Estimates from a network trained on simulations for materials that may not exist (not first-principles results).

Sn2LiAs3 in Cc, #9 by ML-r²SCAN => isotropic average of the lattice thermal conductivity tensor at room temperature without isotopic disorder (phonon Boltzmann equation, r2SCAN meta-GGA) 8.2 W/(m K)
SnBaF4 in R3m, #160, evaluated at temperature T = 300 K by ML-r2SCAN+U => monoisotopic lattice thermal conductivity 1.13 W/(m K)
FeCd2SbO6 in R3, #146, evaluated at temperature T = 300 K by ML-r2SCAN+U => monoisotopic lattice thermal conductivity 5.9 W/(m K)
Pt3Ba2O8 in R-3m, #166 by ML-r²SCAN => isotropic average of the lattice thermal conductivity tensor at room temperature without isotopic disorder (phonon Boltzmann equation, r2SCAN meta-GGA) 14.0 W/(m K)
SnGa2Sr2S7 in P21/m, #11 by ML-r2SCAN+rVV10 => isotropic average of the lattice thermal conductivity tensor at room temperature without isotopic disorder (phonon Boltzmann equation, r2SCAN meta-GGA) 1.66 W/(m K)
Ga3Ba3N5 in C2/c, #15 by ML-r²SCAN => isotropic average of the lattice thermal conductivity tensor at room temperature without isotopic disorder (phonon Boltzmann equation, r2SCAN meta-GGA) 1.58 W/(m K)
Ac2NBr3 in Ibam, #72, evaluated at temperature T = 300 K by ML-r²SCAN => monoisotopic lattice thermal conductivity 1.04 W/(m K)
Sr4As3SeCl3 in R-3m, #166, evaluated at temperature T = 300 K by ML-r²SCAN => monoisotopic lattice thermal conductivity 2.05 W/(m K)
BaSe in Fm-3m, #225, evaluated at temperature T = 300 K by ML-r2SCAN+rVV10 => monoisotopic lattice thermal conductivity 10.2 W/(m K)
Mo3N2Cl11 in P42/mnm, #136, evaluated at temperature T = 300 K by ML-r2SCAN+U+rVV10 => monoisotopic lattice thermal conductivity 0.77 W/(m K)
AlCd2RbTe4 in P3121, #152, temperature: 300 by ML-r²SCAN => isotropic average of the lattice thermal conductivity tensor at room temperature without isotopic disorder (phonon Boltzmann equation, r2SCAN meta-GGA) 0.45 W/(m K)
CoTe2O5 in R-3m, #166, evaluated at temperature T = 300 K by ML-r2SCAN+rVV10 => monoisotopic lattice thermal conductivity 2.68 W/(m K)